Estimated by a model fitted to DFT

| Crystal | Functional | Remark | Interfacial work of separation [J m-2] |
|---|---|---|---|
| Fm-3m Rb2PtCl6(100) on Pca21 HfO2(100) | surrogate r²SCAN+rVV10 | - | 0.31 |
| YGe3 (010)/Ba2PbO4 (110) stack | surrogate r²SCAN+rVV10 | this method failed a lab check: work of separation | 3 |
| P63/mmc Zr(0001) on P6/mmm ZrB2(10-11) | surrogate r²SCAN+rVV10 | - | 4.27 |
| LaZn (111)/Cu3Sn (100) stack | surrogate r²SCAN+rVV10 | - | 2.13 |
| Ag3Sn (001)/ZnTe (100) stack | surrogate r²SCAN+rVV10 | this method failed a lab check: work of separation | 0.65 |
| AuSn (10-10)/Hf (0001) stack | surrogate r²SCAN+rVV10 | - | 3.04 |
| Sn (110)/CsF (110) stack | surrogate r²SCAN+rVV10 | this method failed a lab check: work of separation | 0.43 |
| P4/mmm TiAlN2(001) [rock salt (100)] on Pbca ZnSb(010) | surrogate r²SCAN+rVV10 | this method failed a lab check: work of separation | 1.22 |
| NdB6 (111)/Ba3Nb2O8 (0001) stack | surrogate r²SCAN+rVV10 | this method failed a lab check: work of separation | 0.83 |
| Pb (100)/BaHBr (001) stack | surrogate r²SCAN+rVV10 | this method failed a lab check: work of separation | 0.27 |
| Tc (10-11)/YTaO4 (001) stack | surrogate r²SCAN+rVV10 | this method failed a lab check: work of separation | 1.89 |
| Ti(0001) on ZnWO4(010) (wolframite structure) | surrogate r²SCAN+rVV10 | this method failed a lab check: a work of adhesion's change between two substrates | 3.62 |
| Pm-3m BaZrO3(110) on I-42d CuInSe2(101) | surrogate r²SCAN+rVV10 | - | 0.74 |
| LaYO3 (100)/BaMgF4 (010) stack | surrogate r²SCAN+rVV10 | - | 0.96 |
| Ce(001) on Mo2B(101) (CuAl2 structure) | surrogate r²SCAN+rVV10 | this method has passed no lab check, and failed one on pairs that react | 3.68 |
| Cs2GeF6 (111)/ZnO (10-10) stack | surrogate r²SCAN+rVV10 | - | 0.53 |
| Pnma Sr3SiO(010) on Cmc21 Si2N2O(110) | surrogate r²SCAN+rVV10 | - | 2.79 |
| Nb2Se3 (10-1)/YPt3 (110) stack | surrogate r²SCAN+rVV10 | - | 1.94 |
| Nb2AlC (0001)/W2C (010) stack | surrogate r²SCAN+rVV10 | - | 5.55 |
| ZrGe2 (010)/MgCl2 (0001) stack | surrogate r²SCAN+rVV10 | this method failed a lab check: work of separation | 0.25 |
| Im-3m W(100) on Fm-3m HfO2(111) | surrogate r²SCAN+rVV10 | this method failed a lab check: work of separation | 2.49 |
| F-43m SiC(110) on Fm-3m Ba2MgWO6(110) | surrogate r²SCAN+rVV10 | - | 1.62 |
| Al(001) on LaScO3(010) (orthorhombic perovskite structure) | surrogate r²SCAN+rVV10 | this method failed a lab check: a work of adhesion's change between two substrates | 1.65 |
| OsP2 (101)/RuSe2 (100) stack | surrogate r²SCAN+rVV10 | - | 2.62 |
| Ba2HfS4 (001)/ScBO3 (10-14) stack | surrogate r²SCAN+rVV10 | - | 0.77 |
| NbP (103)/TaB (010) stack | surrogate r²SCAN+rVV10 | - | 4.88 |
| Ta2N (0001)/Co2MnSi (111) stack | surrogate r²SCAN+rVV10 | - | 5.22 |
| TiN (100)/SrHCl (001) stack | surrogate r²SCAN+rVV10 | this method failed a lab check: work of separation | 0.45 |
| LuIr2 (111)/LaNi2 (111) stack | surrogate r²SCAN+rVV10 | - | 4.13 |
| I41md TaP(001) on P21/c ZrO2(11-1) | surrogate r²SCAN+rVV10 | this method failed a lab check: work of separation | 2.58 |
| monoclinic MoO2 (10-1)/AlN (0001)B stack | surrogate r²SCAN+rVV10 | this method failed a lab check: work of separation | 1.94 |
| NbSe2 (0001)/Sc5Ge3 (0001) stack | surrogate r²SCAN+rVV10 | - | 2.23 |